All values below are estimates from a machine-learned model of what the named method would give, not calculations or measurements. Some random noise has been added.

The ML-predicted HSE06 data give the attachment energy (one extra neutral interstitial joining a neutral cluster, positive if bound) for germanium containing Pd at an interstitial site attached to a vacancy with two In on neighbouring lattice sites as about 2.6 eV.
The energy of segregation (dopant at the optimal interface site minus dopant in the semiconductor) for the O interstitial at the Si(001) face beneath a layer of BeAu (remark: an idealized interface), according to ML-predicted r2SCAN, is about -1.1 eV.
For reference, the ML-predicted HSE06 pairwise binding energy for one Co atom in an interstitial position and Te occupying one O site on neighbouring sites in monoclinic ZrO2 (remark: all defects neutral) is -0.05 eV.
ML-predicted r2SCAN separation energy per unit area (after relaxation, impurity kept on the side that minimizes the energy) for Au(001)/IrO2(101) (rutile structure) with 9.2 H atoms per square nanometre between film and substrate (remark: not checked against measurements): about 0.4 J/m2.
For a system consisting of a single GeN3V defect in silicon, the ML-predicted HSE06 full dissociation energy (cost of separating the cluster into a vacancy and individual dopants, all neutral) is 7.4 eV.
If you need the film-substrate work of separation (including relaxation, with the impurity remaining on the surface where it is more stable) for the Au(111)/NbC(110) (rock salt structure) interface after the addition of an amount of Cl equivalent to 0.92 ML (remark: this method has passed no lab check, and failed one on pairs that react), ML-predicted r2SCAN+rVV10 gives 1.1 J/m2.
Within the ML-predicted r2SCAN approximation, the relaxed separation energy per unit area for a film of Pb(001) on Ti-ended 211 MAX-type Ti2AlC(0001) with C at a dose of 7.2e14 cm^-2 at the interface (remark: not checked against measurements) takes the value 1.29 J/m².
[ML-predicted r2SCAN] The segregation energy (energy change on moving the dopant from inside the semiconductor to its most stable interface site) for interstitial Na at the plane of contact between Zr5Si3 (Mn5Si3 type) and Ge(110) (remark: an idealized interface) is about -1.4 eV.
The entry for one Ta atom in an interstitial position and interstitial Al in adjacent positions in the LaAlO3 lattice records the ML-predicted HSE06 complex binding energy (sum of the two neutral formation energies minus that of the neutral pair) as 1.03 eV.
Checked the ML-predicted r2SCAN interface segregation energy for interstitial Ag at the Na/Si(001) interface (remark: an idealized interface) and got -2.5 eV.
The association energy (energy released on pairing, with all species neutral) for one Al atom in place of a host Zn atom next to substitutional As on the O site in ZnO (P63mc), according to ML-predicted HSE06, is 1.0 eV.
We report the ML-predicted HSE06 pairwise binding energy for W at an interstitial site as a nearest neighbour of one Mn atom in an interstitial position in zinc-blende ZnSe (remark: all defects neutral) as about 2.5 eV.
If ML-predicted r2SCAN is used for Sn(100) on Co-ended FeSi-type CoSi(111) with 0.50 ML of Mg between them (remark: not checked against measurements), the resulting work of separation is 1.3 J/m².
